Cd2Hg8Se5S5 in P-1, no. 2 by ML-GW (G₀W₀@r2SCAN) → estimated SOC-corrected minimum direct gap 0.5 eV
Li3NbTe2S2 in Cmm2, at 300 K by ML-r²SCAN → median lifetime of heat-carrying phonons 25 ps
C10H17BMg4O5 in P21, no. 4 by ML-r2SCAN+rVV10 shifted to the HSE06 gap → estimated energy difference ΔE (absorption onset minus band gap) 0.14 eV
Sr2Zr9SbC7O4 in Pmm2, no. 25 by ML-r²SCAN → DOS at the Fermi level 0.19 per eV per atom
Fm-3m NaCl(100) on P63/mmc YSF(0001) by ML-r2SCAN+rVV10 → interfacial dipole -1.4 eV
LaLi2In2 in I4/mmm, no. 139 by ML-r²SCAN → localised surface plasmon Q factor (−ε_1/ε_2) for 633 nm light 0.4
Sc2SiP in Pnma by ML-r²SCAN → atomic volume 18 Å^3/atom
Pd3Ga2(SeO3)6 in P21/c, no. 14 by ML-HSE06 → electronic part of the polarisability (α_el) 45 Å³ per formula unit